Estimates, from a fitted model

Columns: ML-estimated volume per atom [Å³]; ML-estimated thermal conductivity [W/mK]
Ba3Mg7P8Sr2: 25.1 2.5
Al3CdCl2H10O2S: 14.94 1.5
K4Sr2Si3O10: 15.75 1.5
ErN4V: 10.70 9
HNOSr: 12.96 2.5
GaNi2Sc3: 17.26 18
K2HfSe3 (C2/m): 30.3 1.2
Ba5P6Si2: 29.1 1.4
I2O3SeZn2: 23.0 1.4
Gd0.2Li0.8: 24.4 17
I3O24P: 16.47 1.8
Mn2Mo2Nd2O13: 13.04 2.1
Ba2NaAg3S5 (C2/m): 23.8 0.52
BMoO9Tb3: 12.19 1.8
CdH8N4Cl2: 10.24 1.5
Y2Se3O12: 15.24 3.2
hexagonal AlCl3Cu3F3O3 (P63/m, No. 176): 15.99 2.3
AuBa3BrSe4: 31.2 0.56
triclinic I10Mo6Ni (P-1, No. 2): 31.0 1.0
N2O15Tb10: 14.18 2.3
FeGdGe2: 18.09 5.1
Mn2P2Yb: 18.18 4.4
Ca2Cd3O30P10: 12.70 2.2
LaHSO5: 12.01 2.5